These calculated values have been blurred a little, so none is exact

An oxygen dopant on an arsenic site in B3 aluminum arsenide was studied in approximate HSE06, where its transition level below conduction band (+1/0) equals 1.45 eV. A nitrogen dopant on an oxygen site complexed with an aluminum dopant on a hafnium site in ordered Hf₀.₅Zr₀.₅O₂ [Pc] (an ordered alloy) was studied in approximate HSE06 (remark: the host may rearrange around Al_Hf–N_O(+6); Al_Hf–N_O(+6) may not be converged; Al_Hf–N_O(+4) has rearranged away from the named sites), where its transition level below conduction band (+6/+4) equals 4.79 eV. A boron dopant on a silicon site complexed with a boron dopant on a carbon site in beta-silicon carbide was studied in approximate HSE06, where its transition level below conduction band (-1/-2) equals 0.13 eV. Within approximate HSE06, Au on Si's site next to interstitial Mn in diamond cubic Si [Fd-3m] is found to have a transition level below conduction band (+1/0) of 0.31 eV. A carbon dopant on an oxygen site complexed with a carbon dopant on an oxygen site in monoclinic hafnium oxide [P2₁/c] was studied in approximate HSE06 (remark: C_O–C_O(+6) may not be converged; C_O–C_O(+4) has rearranged away from the named sites; a level of C_O–C_O may be missing), where its transition level below conduction band (+6/+4) equals 3.7 eV. Within approximate HSE06, lithium in an interstitial position complexed with a single vacancy in α-germanium (remark: the atom fills the vacancy) is found to have a transition level below conduction band (-2/-3) of 0.26 eV. Within approximate HSE06, an oxygen–germanium divacancy in tetragonal germanium dioxide (remark: the host may rearrange around v_Ge–v_O(+1); v_Ge–v_O can rearrange into a lower defect) is found to have a transition level below conduction band (+1/-1) of 2.4 eV. Within approximate HSE06, a scandium dopant on an aluminum site complexed with a hafnium dopant on an aluminum site in 2H-aluminum nitride is found to have a transition level below conduction band (+1/0) of 1.11 eV.